Estimated by a model fitted to DFT

At the ML-estimated HSE level, the Cl(O)–Be(i) complex in baddeleyite (O2Zr) (remark: shallow levels aren't counted) shows an Ec − ε(2-/-) of 0.02 eV.
At the ML-estimated HSE level, the P(Si)–Cr(i) complex in Si (remark: shallow levels aren't counted) shows an ε(+/2+) − Ev of 0.57 eV.
At the ML-HSE level, the Cl(N)–Sr(Ga) complex in GaN shows an association energy (positive means attraction) for neutral defects of 3.52 eV.
At the ML-predicted HSE level, Ga on Si's site next to interstitial Ni in 4H-SiC (P63mc) shows an association energy (positive means attraction) for (Ga(Si)–Ni(i))⁰ formed from Ga(Si)⁻ + Ni(i)⁺ of 0.84 eV.